Surrogate-model predictions

estimated HSE06 predicts that the nearest-neighbour configuration of Li on the Ga sublattice and substitutional Zr on the Ga site in wurtzite GaN (remark: shallow levels aren't counted) has a +1/0 level relative to the VBM of 0.13 eV.

ML-predicted HSE06 predicts that Zr on Sn's site next to interstitial Fe in rutile SnO2 (remark: shallow levels aren't counted) has a +1/0 level, VBM-referenced of 2.74 eV.